Wherever a method is named below, the value is a machine-learned estimate of what it would give, not a calculation or measurement. Some random noise has been added.

Q: What is the surrogate HSE06 binding energy (positive if they attract) (between neutral defects) for a monovacancy complexed with Sc on a lattice site in elemental silicon-I? A: about 3.1 eV.
The short answer is that the surrogate HSE06 binding energy (positive means attraction) for neutral pair from neutral constituents for As on Si's site next to Ni on Si's site in Si2N2O (Cmc21) is 5.2 eV.
Surrogate r2SCAN predicts the segregation energy (minimum dopant energy over interface sites minus its energy within the semiconductor) for the B_Ge substitutional defect at the interface between Ru (hcp) and Ge(001) (remark: an idealized interface) to be -0.1 eV.
Note on one Se atom in place of a host Si atom at the interface between Tl (hcp) and Si(001) (remark: an idealized interface): interface segregation energy (lowest-energy interface site minus semiconductor bulk site) with surrogate r2SCAN is -3.1 eV.
For the Cl interstitial held at the vacancy-centred Al2V cluster in Ge (germanium), the neutral-interstitial binding energy expected from surrogate HSE06 is about 3.7 eV.
